According to ML-r2SCAN+rVV10, Th(111) grown on BiAlO3(11-20) (remark: this method failed a lab check) has a work of separation W_sep of 3.63 J m-2.